Surrogate-model predictions

{"formula": "Fm-3m SrO (100) deposited on I4/mmm K₂MgH₄ (001)", "xc": "ML-r2SCAN+rVV10", "work of separation [J/m²]": 0.27}
{"formula": "P6₃/mmc Ho (0001) deposited on I4/mmm TiGa₃ (112)", "xc": "ML-r2SCAN+rVV10", "work of separation [J/m²]": 2.79}
{"formula": "Fd-3m TiW (100) [bcc (100)] deposited on I4₁/amd GdVO₄ (110)", "xc": "ML-r2SCAN+rVV10", "remark": "this method failed a lab check: work of separation", "work of separation [J/m²]": 2.2}
{"formula": "P6₃/mmc AuSn (10-10) deposited on P2₁2₁2 Pd₇Se₄ (110)", "xc": "ML-r2SCAN+rVV10", "work of separation [J/m²]": 2.07}
{"formula": "P63mc CdSe(0001)B on R-3m RbLaS2(0001)", "xc": "ML-r2SCAN+rVV10", "work of separation [J/m²]": 0.6}
{"formula": "Im-3m Ta (110) deposited on Cmc2₁ Cs₂S₃ (110)", "xc": "ML-r2SCAN+rVV10", "remark": "this method failed a lab check: work of separation", "work of separation [J/m²]": 1.33}
{"formula": "R-3m PdCoO2(01-15) on Pnma GeS(100)", "xc": "ML-r2SCAN+rVV10", "remark": "this method failed a lab check: work of separation", "work of separation [J/m²]": 1.74}
{"formula": "P6₃/mmc CuS (0001) deposited on Pmn2₁ Cu₂CdGeS₄ (010)", "xc": "ML-r2SCAN+rVV10", "remark": "this method failed a lab check: work of separation", "work of separation [J/m²]": 0.77}
{"formula": "Pm-3m KMgF₃ (110) deposited on I-42d ZnGeP₂ (101)", "xc": "ML-r2SCAN+rVV10", "work of separation [J/m²]": 0.54}
{"formula": "Pnma Ni₂Si (101) deposited on I-42m Cu₂CdSnTe₄ (001)", "xc": "ML-r2SCAN+rVV10", "remark": "this method failed a lab check: work of separation", "work of separation [J/m²]": 1.5}
{"formula": "Fm-3m Fe₃Al (110) deposited on Fm-3m Rb₂Te (110)", "xc": "ML-r2SCAN+rVV10", "remark": "this method failed a lab check: work of separation", "work of separation [J/m²]": 0.6}
{"formula": "Fm-3m KH (100) deposited on R-3m Sr₃P₂O₈ (0001)", "xc": "ML-r2SCAN+rVV10", "work of separation [J/m²]": 0.46}
{"formula": "Pm-3n V3Sb(100) on P2/c ScTaO4(110)", "xc": "ML-r2SCAN+rVV10", "remark": "this method failed a lab check: work of separation", "work of separation [J/m²]": 1.95}
{"formula": "P6/mmm LaCu2(10-11) on I4/mmm Mn2Au(103)", "xc": "ML-r2SCAN+rVV10", "work of separation [J/m²]": 2.3}
{"formula": "I4/mcm Hf2Ge(211) on Fm-3m Au(111)", "xc": "ML-r2SCAN+rVV10", "work of separation [J/m²]": 3.11}
{"formula": "P-6m2 WC (10-11) deposited on Pm-3m LuPd (110)", "xc": "ML-r2SCAN+rVV10", "work of separation [J/m²]": 3.18}